A fitted model's guesses for known or invented materials (not calculations).

At the ML-r2SCAN+U level, Ag<sub>2</sub>Ni<sub>2</sub>O<sub>6</sub>Pt (C2/m) shows a θ<sub>Debye</sub> of 283 K.
According to ML-r2SCAN meta-GGA, SrVRuAs2 (I-4m2) has a θ<sub>Debye</sub> of 252 K.
According to ML-r2SCAN+rVV10, Al4SbSe3 (I4/mmm) has a θ<sub>Debye</sub> of 350 K.
At the ML-r2SCAN meta-GGA level, Fe<sub>6</sub>Pd<sub>9</sub>Sr<sub>2</sub>Y (R3) shows a θ<sub>Debye</sub> of 259 K.